Estimates, from a fitted model

Each compound, then its ML-estimated compression modulus [gigapascals]
Ni₃Pd₃C: 200
Rb₁.₈Cr₀.₂Mn₂O₇: 26
MnPPt: 140
yttrium zirconate: 170
ZnCl₂O₆: 21
CoGdO₃: 180
Ir₀.₅Sn₀.₅O₂: 240
Y₂S₁.₂Se₁.₈: 63
Ca₀.₉₇Sr₀.₀₃CO₃: 70
PtC₂ (space group Pa3̄): 230
Ba2Sr0.8Ca0.2Tl2Cu2O8 (space group I4/mmm): 110
Y₀.₉₉₂Nd₀.₀₀₈As₀.₉₉₄P₀.₀₀₆O₄ (space group I4₁/a): 160
Al₂CaSm₂O₇: 170
K₂MnC₂O₆: 58
OsLi₂O₃: 110
In₃Pt₄Te: 130
strontium nitride: 61
Sr2P: 37
thulium phosphide: 100
ZrMg2: 61
Ce5B2Br9: 28
B₃S: 140
LaAl₀.₀₆Ni₄.₉₄: 130
Zr₂NS (space group P6₃/mmc): 190
Ag₄PrSrAs₃: 68
Al₂NiSi₂O₈: 120
Nb2Se2.9Cl0.1: 80
Ba₂NiO₂K₂S₂: 40
V₄AlSe₈: 90
Mo₂N₃: 310
PtMnO₄: 230
GeRhI2Br3: 14